Output of a DFT surrogate for known or invented materials:

ML-HSE06 gives Ge<sub>34</sub>Te<sub>63</sub>S<sub>3</sub> glass (at.%) (remark: a learned potential made the glass) a predicted gap without tail states of 1.2 eV.
ML-r2SCAN with HSE06 band edges gives Ta<sub>5</sub>Si<sub>3</sub> in contact with O-terminated diamond(111) (remark: this method failed a lab check) an electron barrier of 3.3 eV.
ML-r2SCAN+rVV10 predicts that ordered LiTe<sub>0.5</sub>S<sub>1.5</sub> (#9) has a predicted band gap of 1.9 eV.
ML-r2SCAN+rVV10 with HSE06 band edges predicts that Pnma ScAlO3(001) on Fm-3m NaCl(100) has a valence offset (film less substrate) of 0.9 eV.
ML-r2SCAN with hybrid band edges predicts that an a-PO<sub>1.82</sub>N<sub>0.45</sub>/Si stack (remark: a learned potential made the glass; this method failed a lab check) has an electron barrier of 3.7 eV.
ML-HSE06 predicts that Sn<sub>3</sub>ZrO<sub>8</sub> (#21) (remark: without LO-TO splitting) has a top optical phonon of 771 cm-1.
ML-HSE06 predicts that LaSiN<sub>3</sub>F<sub>4</sub> (#4) has an electronic permittivity of 2.5.
ML-r2SCAN with hybrid band edges predicts that an a-HfO<sub>1.22</sub>P<sub>0.52</sub>/GaN stack (remark: a learned potential made the glass; this method failed a lab check) has an electron barrier of 1.0 eV.
ML-r2SCAN+U gives the (110) surface plane of UVAsO<sub>6</sub> (#109) an ionization energy of 5.6 eV.
ML-r2SCAN predicts that amorphous Au65Zn35 oxide (remark: a learned potential made the glass) has a static dielectric constant of 14.
an ML model of the study of a defect (r2SCAN, against HSE06's band edges) predicts that interstitial O in Sc2O3 (Cm) (remark: further charges may be stable) has a defect's formation energy in mid-gap, under the growth that favours it of 1.3 eV.
ML-HSEsol gives In<sub>2</sub>Te<sub>5</sub> (#87) an electronic permittivity of 12.
ML-r2SCAN gives Cu and Sr on each other's sites in SrCu3Ga (Imma) (charge: 0) an energy to exchange two nearby atoms of 2.7 eV.
ML-r2SCAN+rVV10 gives Sr<sub>4</sub>As<sub>2</sub>Se (#227) (for T = 300 K) an isotopically pure lattice thermal conductivity of 2.6 W/(m K).
ML-r2SCAN gives Si<sub>0.77</sub>Sr<sub>0.23</sub>O<sub>1.33</sub>N<sub>0.29</sub> glass (remark: a learned potential made the glass) a predicted gap with tail states of 3.6 eV.
ML-r2SCAN+rVV10 predicts that Cd(0001) deposited on CdF<sub>2</sub>(110) (remark: this method failed a lab check) has a work of separation of 0.8 J/m².